Surrogate-model predictions

* P4/mbm Mo3B2(201)/P-62m SrAs(10-10) interface: ML-r²SCAN+rVV10 (remark: this method failed a lab check: work of separation) interface separation energy 2.4 J/m^2